ML-r²SCAN predicts that tetragonal SrLaPd2Si in I4mm has a plasma frequency ωp of 3.30 eV.
ML-r²SCAN with HSE06 band edges predicts that an yttrium-for-barium substitution in hexagonal Ba3(BO3)As in P63/mmc (in the growth that favours it most) (remark: further charges may be stable) has a defect formation enthalpy with the Fermi energy at midgap of 0.63 eV.
ML-r²SCAN+rVV10 gives 1L-PtSe2 contacted by Cr(110) a rigid work of separation of 2.25 J/m².
ML-r²SCAN+rVV10 gives tetragonal Sr2CuO2AtCl in I4mm an effective mass of a hole (m*h) of 0.47 m₀.
ML-r²SCAN+rVV10 gives Rb4SiTe4 in I-42m a rigidity modulus of 6.3 GPa.
ML-r²SCAN+U predicts that monoclinic CsTl2WCl8 in P2/m has a CBM effective mass of 2.18 m₀.
ML-r²SCAN+rVV10 with HSE06 band edges gives Sc2Se3(001) deposited on Zr3GeO8(001) a valence band offset of Sc2Se3 with respect to Zr3GeO8 of 3.38 eV.
ML-r²SCAN gives the hexagonal Co6Sn4B (11-22) surface in P63/mmc a surface energy γ of 1.38 J/m².
ML-r²SCAN with HSE06's shift gives amorphous Sc89Zr8B3 oxynitride with 19% N (remark: a learned potential made the glass; this method failed a lab check) a predicted Tauc optical gap of 3.87 eV.
ML-r²SCAN+rVV10 predicts that monoclinic ordered PbBr0.5Cl1.5 in C2/m has a predicted bandgap energy of 3.43 eV.
ML-r²SCAN gives monoclinic Zr4TaP5 in C2/m a formation energy of -1.35 eV per atom.
ML-r²SCAN predicts that orthorhombic Cu3IrAu2Se12 in Imm2 has a formation energy of -0.14 eV per atom.